Estimates, from a fitted model

For each compound: ML-estimated band gap [eV]; ML-estimated total thermal conductivity [W/(m K)]; ML-estimated formation enthalpy [eV per atom]
Cs$_{6}$Ga$_{4}$Ag$_{3}$As$_{3}$Se$_{18}$ = 1.8, 0.411, -0.76
Ni$_{2}$PtO$_{4}$ = 2.4, 8.4, -1.0
Nb0.8V0.2Ag2P2S8 = 1.5, 0.76, -0.51
Ca$_{2}$HgSe$_{3}$ = 2.1, 0.87, -1.5
Na3BaMnN3 = 0.9, 2.47, -0.49
KBeP = 2.0, 11.7, -0.58
Cu2GeSe2.52S0.48 = 1.0, 1.17, -0.30
Zn$_{2}$CoO$_{4}$ = 1.4, 4.19, -1.5
K$_{2}$Al$_{2}$Bi$_{2}$S$_{3}$Cl$_{8}$ = 2.6, 0.55, -1.4
TmP$_{4}$ = 0.62, 4.39, -0.71
BaEu1.96Tb0.04PtO5 = 1.8, 2.90, -2.7
HoCr$_{3}$Al$_{4}$O$_{12}$ = 3.8, 4.30, -3.1
Mo$_{0.5}$Si$_{0.5}$S$_{0.62}$Se$_{1.38}$ = 1.3, 4.46, -0.66
Ba1.94Eu0.06ZnS3 = 2.7, 0.99, -2.0
Lu0.99Nd0.01FeO3 = 2.0, 4.90, -2.8
SrMgGeSe$_{4}$ = 2.4, 1.04, -1.2
Li$_{5}$LuSe$_{4}$ = 3.1, 2.88, -1.6
Cs2Ba3(As2O7)2 = 4.7, 1.34, -2.3
Ca3FeBrO4 = 2.3, 4.33, -2.7
Li$_{4}$MgSi$_{2}$S$_{7}$ = 4.1, 2.52, -1.3
Sn$_{0.5}$Ca$_{0.5}$Se = 1.1, 1.29, -1.3
TlCsGeS4 (space group P21/m) = 2.5, 0.68, -0.71
SrYZn$_{2}$P$_{3}$ = 0.9, 2.39, -1.0
Sc$_{0.15}$Eu$_{0.85}$Gd$_{2}$O$_{4}$ (space group Pnma, orthorhombic) = 2.6, 2.17, -3.7
In$_{0.23}$Ga$_{0.77}$As (space group F$\bar{4}$3m, cubic) = 1.1, 10.9, -0.37
La$_{4}$Br$_{2}$O$_{5}$ = 5.3, 2.94, -3.6
Na3Nb2S11 = 2.0, 1.47, -0.9
Be$_{0.2}$Cd$_{0.8}$Te = 1.9, 1.76, -0.47
Y$_{0.96}$Fe$_{0.04}$PO$_{4}$ = 5.5, 8.4, -3.3
Al7Fe3PS16 = 1.9, 2.45, -1.1
Ba$_{1.95}$Sr$_{0.05}$TbNbO$_{6}$ = 3.7, 2.43, -3.4
Pb$_{0.62}$SeSr$_{0.38}$ = 1.3, 0.97, -1.2